Machine-learning estimates, not calculations

Within surrogate r²SCAN+rVV10, ZrMo2(110) on top of PdHg(101) is found to have a work of separation of 3.35 J m-2. Within surrogate r²SCAN+rVV10, Im-3m W(110) on R3c Ag3AsS3(11-20) (remark: this method failed a lab check: work of separation) is found to have a work of separation of 2.47 J m-2. LaH2(110) on top of YScO3(110) was studied in surrogate r²SCAN+rVV10 (remark: this method failed a lab check: work of separation), where its work of separation equals 1.42 J m-2. Within surrogate r²SCAN+rVV10, cubic ZnS(100) on top of CaHBr(001) is found to have a work of separation of 0.38 J m-2. GdAlO3(110) on top of CsS(010) was studied in surrogate r²SCAN+rVV10, where its work of separation equals 0.99 J m-2. Within surrogate r²SCAN+rVV10, cubic ZnS(110) on top of RbBr(100) is found to have a work of separation of 0.25 J m-2. Within surrogate r²SCAN+rVV10, P42/ncm AuI(001) on Fddd InOF(011) is found to have a work of separation of 0.28 J m-2. bcc W(110) on top of ZnRh2O4(111) was studied in surrogate r²SCAN+rVV10 (remark: this method failed a lab check: work of separation), where its work of separation equals 3.06 J m-2. P-6m2 NbN(10-11) on Pm-3m Pd3Sn(110) was studied in surrogate r²SCAN+rVV10, where its work of separation equals 3.7 J m-2. Ta2C(0001) on top of CrI3(0001) was studied in surrogate r²SCAN+rVV10 (remark: this method failed a lab check: work of separation), where its work of separation equals 1.36 J m-2. MoC(10-11) on top of Pd(100) was studied in surrogate r²SCAN+rVV10, where its work of separation equals 4.42 J m-2. Y2BiO2(001) on top of Nb2GaC(0001) was studied in surrogate r²SCAN+rVV10, where its work of separation equals 3.11 J m-2. Within surrogate r²SCAN+rVV10, Nb3Se4(11-20) on top of SrPd5(10-10) is found to have a work of separation of 1.81 J m-2. Within surrogate r²SCAN+rVV10, TiTc(100) on top of Ti2O(0001) is found to have a work of separation of 5.86 J m-2. YSe(100) on top of K2UO4(001) was studied in surrogate r²SCAN+rVV10 (remark: this method failed a lab check: work of separation), where its work of separation equals 0.24 J m-2. Within surrogate r²SCAN+rVV10, YZn(111) on top of SrO(100) (remark: this method failed a lab check: work of separation) is found to have a work of separation of 1.1 J m-2. MnSb(10-10) on top of orthorhombic CsPbBr3(010) was studied in surrogate r²SCAN+rVV10 (remark: this method failed a lab check: work of separation), where its work of separation equals 0.41 J m-2. Ni2Si(001) on top of MgH2(100) was studied in surrogate r²SCAN+rVV10 (remark: this method failed a lab check: work of separation), where its work of separation equals 1.96 J m-2. Pm-3m FeNi3(111) on P6/mmm YB2(10-11) was studied in surrogate r²SCAN+rVV10, where its work of separation equals 3.14 J m-2. Within surrogate r²SCAN+rVV10, P42/mnm TaO2(100) on P63/m Sr3GaN3(0001) (remark: this method failed a lab check: work of separation) is found to have a work of separation of 1.24 J m-2. Ti2GaN(0001) on top of MgAl2O4(111) was studied in surrogate r²SCAN+rVV10 (remark: this method failed a lab check: work of separation), where its work of separation equals 3.12 J m-2. NdSe(100) on top of Mg(10-11) was studied in surrogate r²SCAN+rVV10, where its work of separation equals 0.94 J m-2. Pd2Si(10-10) on top of Ir4Si5(100) was studied in surrogate r²SCAN+rVV10, where its work of separation equals 3.53 J m-2. ZnGeAs2(110) on top of CaZrO3(100) was studied in surrogate r²SCAN+rVV10, where its work of separation equals 1.2 J m-2.